Machine-learning estimates, not calculations

We ran ML-estimated HSE06 on a Ga–O defect pair (Ga$_\text{Ge}$–O$_\text{i}$) in diamond-cubic germanium in Fd-3m and found that its binding energy (positive if they attract) (between neutral defects) is 0.12 eV.